These calculated values have been blurred a little, so none is exact

HfO2 (Pca21), nearest-neighbor pair of the O vacancy and a Si_Hf substitution; approximate HSE06; transition level below conduction band (-1/-2) 0.84 eV
SiC, Sb_Si–V_Si pair carrying total charge +1, 3C, unpaired electrons: 2; approximate HSE06; migration barrier (in all three dimensions) 6.22 eV